Estimated by a model fitted to DFT

compound & functional & remark & work of separation [J/m²] \\
\hline
Zn(0001)–C49-type HfSi$_2$(111) interface & ML-predicted r²SCAN+rVV10 & this method has passed no lab check, and failed one on pairs that react & 1.55 \\
Ir$_4$Si$_5$(001) (P2$_1$/m) with a WSi$_2$(110) (I4/mmm) overlayer & ML-predicted r²SCAN+rVV10 & - & 3.49 \\
NiB(010) (Cmcm) with a Ti$_2$InN(10$\bar{1}$0) (P6$_3$/mmc) overlayer & ML-predicted r²SCAN+rVV10 & - & 2.34 \\
ZnIn$_2$Te$_4$(100) (I$\bar{4}$) with a HoTe(100) (Fm$\bar{3}$m) overlayer & ML-predicted r²SCAN+rVV10 & this method failed a lab check: work of separation & 0.67 \\
Ag(001)–rock salt-type NaCl(110) interface & ML-predicted r²SCAN+rVV10 & this method failed a lab check: a work of adhesion's change between two substrates & 0.5 \\
BaS(100) (Fm$\bar{3}$m) with a WSi$_2$(001) (I4/mmm) overlayer & ML-predicted r²SCAN+rVV10 & this method failed a lab check: work of separation & 0.81 \\
I4/m Zr5Te4(100) on Pm-3m HfRu(100) & ML-predicted r²SCAN+rVV10 & - & 2.82 \\
NbGa$_3$(112) (I4/mmm) with a Ta(110) (Im$\bar{3}$m) overlayer & ML-predicted r²SCAN+rVV10 & - & 4 \\
KCl(100) (Fm$\bar{3}$m) with a NiF$_2$(110) (P4$_2$/mnm) overlayer & ML-predicted r²SCAN+rVV10 & - & 0.4 \\
I4/m Nb4N5(100) on Pm-3m TbZn(100) & ML-predicted r²SCAN+rVV10 & - & 3.37 \\
Pnma Ru4Si3(010) on R-3 ZnSnF6(01-12) & ML-predicted r²SCAN+rVV10 & this method failed a lab check: work of separation & 0.62 \\
CuAu$_3$(111) (Pm$\bar{3}$m) with an Ir$_2$P(110) (Fm$\bar{3}$m) overlayer & ML-predicted r²SCAN+rVV10 & - & 2.7 \\
TlErS$_2$(0001) (R$\bar{3}$m) with an Al$_2$O$_3$(100) (C2/m) overlayer & ML-predicted r²SCAN+rVV10 & - & 0.21 \\
Y$_4$C$_5$(010) (Pbam) with a Hf(10$\bar{1}$1) (P6$_3$/mmc) overlayer & ML-predicted r²SCAN+rVV10 & - & 3.89 \\
Pna21 ZnSiN2(010) on Pca21 ZrO2(100) & ML-predicted r²SCAN+rVV10 & - & 2.92 \\
Bi$_{12}$GeO$_{20}$(110) (I23) with a GaF$_3$(10$\bar{1}$4) (R$\bar{3}$c) overlayer & ML-predicted r²SCAN+rVV10 & - & 0.97 \\
P63/mmc Os(0001) on P6/mmm YSi2(10-10) & ML-predicted r²SCAN+rVV10 & - & 3.93 \\
Rh$_2$S$_3$(001) (Pbcn) with an AlInAs$_2$(112) (P$\bar{4}$m2) [zincblende (110)] overlayer & ML-predicted r²SCAN+rVV10 & - & 1.42 \\
Al(100) (Fm$\bar{3}$m) with a Nb$_6$C$_5$(110) (C2/m) overlayer & ML-predicted r²SCAN+rVV10 & - & 3.01 \\
TaB(111) (Cmcm) with an Y$_3$Ge$_5$(011) (Fdd2) overlayer & ML-predicted r²SCAN+rVV10 & - & 2.99 \\
InBr(010) (Cmcm) with a Mo$_5$Si$_3$(110) (I4/mcm) overlayer & ML-predicted r²SCAN+rVV10 & this method failed a lab check: work of separation & 1.5 \\
BaSiO$_3$(001) (P2$_1$2$_1$2$_1$) with a HfZrO$_4$(110) (P$\bar{1}$) [baddeleyite (110)] overlayer & ML-predicted r²SCAN+rVV10 & - & 1.34 \\
K$_2$SO$_4$(001) (Pnma) with a Cr$_2$AlC(0001) (P6$_3$/mmc) overlayer & ML-predicted r²SCAN+rVV10 & this method failed a lab check: work of separation & 0.38 \\
W(110) (Im$\bar{3}$m) with a MoC(10$\bar{1}$0) (P$\bar{6}$m2) overlayer & ML-predicted r²SCAN+rVV10 & - & 6.15 \\
AlPO$_4$(0001) (P3$_1$21) with a PrB$_6$(111) (Pm$\bar{3}$m) overlayer & ML-predicted r²SCAN+rVV10 & this method failed a lab check: work of separation & 1.18 \\
MgTa$_2$O$_6$(100) (P4$_2$/mnm) with a Ta(110) (Im$\bar{3}$m) overlayer & ML-predicted r²SCAN+rVV10 & this method failed a lab check: work of separation & 2.09 \\
SrNb$_4$O$_6$(001) (P4/mmm) with a LaS(100) (Fm$\bar{3}$m) overlayer & ML-predicted r²SCAN+rVV10 & - & 2.08 \\
Si(110) (Fd$\bar{3}$m) with a ZnTe(110) (F$\bar{4}$3m) overlayer & ML-predicted r²SCAN+rVV10 & - & 1.26 \\
Pm-3m NdCd(100) on C2/m TaTe2(20-1) & ML-predicted r²SCAN+rVV10 & - & 1.79 \\
CaGeN$_2$(001) (I$\bar{4}$2d) with an AuSn(10$\bar{1}$0) (P6$_3$/mmc) overlayer & ML-predicted r²SCAN+rVV10 & this method failed a lab check: work of separation & 1.42 \\
Pd$_4$Se(001) (P$\bar{4}$2$_1$c) with an Ir(111) (Fm$\bar{3}$m) overlayer & ML-predicted r²SCAN+rVV10 & - & 3.78 \\
BaO$_2$(001) (I4/mmm) with an Ir$_3$Si(110) (I4/mcm) overlayer & ML-predicted r²SCAN+rVV10 & this method failed a lab check: work of separation & 2.31 \\